# Machine-learning estimates for real and hypothetical materials (not first-principles results)

With ML-r2SCAN meta-GGA, we obtain for Ta6W5Ir (Immm) a cohesive energy with spin-orbit coupling of 7.7 eV/atom.